Estimated by a model fitted to DFT

crystal; space group; case; method; migration barrier [eV]
AlAs; F-43m; carbon migration by the vacancy mechanism, zinc-blende, on As's site, paired with a vacancy of As, charge +2; estimated r2SCAN; 2.35